- β-Al₁.₂₅Ga₀.₇₅O₃/β-Ga₂O₃ heterojunction on β-Al₀.₂₅Ga₁.₇₅O₃(001): an ML model of a dielectric-dependent hybrid with spin–orbit coupling (remark: this method failed a lab check) electron barrier from the first layer into the second -1.14 eV
- LaScO₃/SrZr₀.₅Ge₀.₅O₃ heterojunction on LaInO₃(001): an ML model of a dielectric-dependent hybrid with spin–orbit coupling (remark: this method failed a lab check) electron barrier from the first layer into the second -0.19 eV
- Ba₀.₅Pb₀.₅HfO₃/SrHfO₃ heterojunction on Sr₀.₅Pb₀.₅Hf₀.₇₅Sn₀.₂₅O₃(001): an ML model of a dielectric-dependent hybrid with spin–orbit coupling (remark: this method failed a lab check) electron barrier from the first layer into the second 1.23 eV
- KTaO₃/PbHfO₃ heterojunction on AgTa₀.₇₅Nb₀.₂₅O₃(001): an ML model of a dielectric-dependent hybrid with spin–orbit coupling (remark: this method failed a lab check) electron barrier from the first layer into the second 0.33 eV
- β-Al₁.₅In₀.₅O₃/β-Al₀.₇₅Ga₁.₂₅O₃ heterojunction on β-AlGaO₃(001): an ML model of a dielectric-dependent hybrid with spin–orbit coupling (remark: this method failed a lab check) electron barrier from the first layer into the second -0.06 eV
- KTaO₃/AgTaO₃ heterojunction on SrSnO₃(001): an ML model of a dielectric-dependent hybrid with spin–orbit coupling (remark: this method failed a lab check) electron barrier from the first layer into the second 0.15 eV
- β-Al₀.₅In₀.₅GaO₃/β-Ga₂O₃ heterojunction on β-Al₀.₂₅Ga₁.₇₅O₃(010): an ML model of a dielectric-dependent hybrid with spin–orbit coupling (remark: this method failed a lab check) electron barrier from the first layer into the second 0.14 eV
- β-Al0.25In0.25Ga1.5O3/β-AlGaO3 on β-AlGaO3(−201): an ML model of a dielectric-dependent hybrid with spin–orbit coupling (remark: this method failed a lab check) electron barrier from the first layer into the second 0.83 eV
- PbHfO₃/KTaO₃ heterojunction on PbZr₀.₇₅Ti₀.₂₅O₃(001): an ML model of a dielectric-dependent hybrid with spin–orbit coupling (remark: this method failed a lab check) electron barrier from the first layer into the second -0.51 eV
- β-Al₀.₅In₀.₅GaO₃/β-Al₀.₅Ga₁.₅O₃ heterojunction on β-Al₀.₅Ga₁.₅O₃(010): an ML model of a dielectric-dependent hybrid with spin–orbit coupling (remark: this method failed a lab check) electron barrier from the first layer into the second 0.67 eV
- β-Al₀.₇₅Ga₁.₂₅O₃/β-In₀.₂₅Ga₁.₇₅O₃ heterojunction on β-Al₀.₇₅Ga₁.₂₅O₃(001): an ML model of a dielectric-dependent hybrid with spin–orbit coupling (remark: this method failed a lab check) electron barrier from the first layer into the second -0.89 eV
- La₀.₅Bi₀.₅ScO₃/KSbO₃ heterojunction on BaTiO₃(001): an ML model of a dielectric-dependent hybrid with spin–orbit coupling (remark: this method failed a lab check) electron barrier from the first layer into the second -3.49 eV
- AgNbO₃/K₀.₅Ag₀.₅Ta₀.₇₅Sb₀.₂₅O₃ heterojunction on PrScO₃(001): an ML model of a dielectric-dependent hybrid with spin–orbit coupling (remark: this method failed a lab check) electron barrier from the first layer into the second 0.81 eV
- K₀.₅Ag₀.₅NbO₃/K₀.₅Na₀.₅SbO₃ heterojunction on AgNbO₃(001): an ML model of a dielectric-dependent hybrid with spin–orbit coupling (remark: this method failed a lab check) electron barrier from the first layer into the second -1.24 eV
- AgNbO3/SrHfO3 on K0.5Na0.5Ta0.25Nb0.75O3(001): an ML model of a dielectric-dependent hybrid with spin–orbit coupling (remark: this method failed a lab check) electron barrier from the first layer into the second 2.92 eV
- β-Al0.5Lu0.25Ga1.25O3/β-AlIn0.5Ga0.5O3 on β-AlGaO3(−201): an ML model of a dielectric-dependent hybrid with spin–orbit coupling (remark: this method failed a lab check) electron barrier from the first layer into the second -0.35 eV
- Sr₀.₅Ca₀.₅SnO₃/NaTaO₃ heterojunction on YSc₀.₂₅In₀.₇₅O₃(001): an ML model of a dielectric-dependent hybrid with spin–orbit coupling (remark: this method failed a lab check) electron barrier from the first layer into the second 0.03 eV
- PbSn₀.₅Ti₀.₅O₃/BiGaO₃ heterojunction on BaSn₀.₅Ti₀.₅O₃(001): an ML model of a dielectric-dependent hybrid with spin–orbit coupling (remark: this method failed a lab check) electron barrier from the first layer into the second -0.06 eV
- PbTiO3/Ba0.5Ca0.5Hf0.75Ge0.25O3 on La0.5Y0.5ScO3(001): an ML model of a dielectric-dependent hybrid with spin–orbit coupling (remark: this method failed a lab check) electron barrier from the first layer into the second 2.47 eV
- PbSn₀.₂₅Ti₀.₇₅O₃/CaSnO₃ heterojunction on KTaO₃(001): an ML model of a dielectric-dependent hybrid with spin–orbit coupling (remark: this method failed a lab check) electron barrier from the first layer into the second 0.64 eV
- β-Al0.5In0.25Ga1.25O3/β-Al0.75In0.25GaO3 on β-Al0.5In0.25Ga1.25O3(010): an ML model of a dielectric-dependent hybrid with spin–orbit coupling (remark: this method failed a lab check) electron barrier from the first layer into the second 0.29 eV
- La₀.₅Bi₀.₅ScO₃/Ba₀.₅Sr₀.₅TiO₃ heterojunction on SrZr₀.₂₅Ti₀.₇₅O₃(001): an ML model of a dielectric-dependent hybrid with spin–orbit coupling (remark: this method failed a lab check) electron barrier from the first layer into the second -1.16 eV
- β-AlGaO₃/β-Al₀.₇₅In₀.₅Ga₀.₇₅O₃ heterojunction on β-AlGaO₃(001): an ML model of a dielectric-dependent hybrid with spin–orbit coupling (remark: this method failed a lab check) electron barrier from the first layer into the second -1.05 eV
- Ba0.5Sr0.5HfO3/BaSn0.5Ti0.5O3 on SrSnO3(001): an ML model of a dielectric-dependent hybrid with spin–orbit coupling (remark: this method failed a lab check) electron barrier from the first layer into the second -0.93 eV
- PbTiO3/Ba0.5Pb0.5HfO3 on Ba0.5Sr0.5HfO3(001): an ML model of a dielectric-dependent hybrid with spin–orbit coupling (remark: this method failed a lab check) electron barrier from the first layer into the second 1.58 eV
- β-AlIn0.5Ga0.5O3/β-AlIn0.25Ga0.75O3 on β-Al0.5In0.5GaO3(010): an ML model of a dielectric-dependent hybrid with spin–orbit coupling (remark: this method failed a lab check) electron barrier from the first layer into the second 0.48 eV
- CaSn₀.₅Ti₀.₅O₃/NaNbO₃ heterojunction on Ca₀.₅Pb₀.₅Sn₀.₅Ti₀.₅O₃(001): an ML model of a dielectric-dependent hybrid with spin–orbit coupling (remark: this method failed a lab check) electron barrier from the first layer into the second -1.48 eV
- AgNbO₃/K₀.₅Ag₀.₅Nb₀.₇₅Sb₀.₂₅O₃ heterojunction on K₀.₅Ag₀.₅Nb₀.₇₅Sb₀.₂₅O₃(001): an ML model of a dielectric-dependent hybrid with spin–orbit coupling (remark: this method failed a lab check) electron barrier from the first layer into the second 0.09 eV
- La0.5Y0.5InO3/SrHfO3 on PbHf0.75Ti0.25O3(001): an ML model of a dielectric-dependent hybrid with spin–orbit coupling (remark: this method failed a lab check) electron barrier from the first layer into the second 0.94 eV
- β-Al₁.₅In₀.₂₅Ga₀.₂₅O₃/β-AlGaO₃ heterojunction on β-Al₀.₅Ga₁.₅O₃(010): an ML model of a dielectric-dependent hybrid with spin–orbit coupling (remark: this method failed a lab check) electron barrier from the first layer into the second 0.16 eV
- PbHfO₃/LaIn₀.₅Lu₀.₅O₃ heterojunction on La₀.₅Bi₀.₅In₀.₅Lu₀.₅O₃(001): an ML model of a dielectric-dependent hybrid with spin–orbit coupling (remark: this method failed a lab check) electron barrier from the first layer into the second 2.07 eV
- K₀.₅Ag₀.₅NbO₃/KNbO₃ heterojunction on Ba₀.₅Pb₀.₅TiO₃(001): an ML model of a dielectric-dependent hybrid with spin–orbit coupling (remark: this method failed a lab check) electron barrier from the first layer into the second -0.06 eV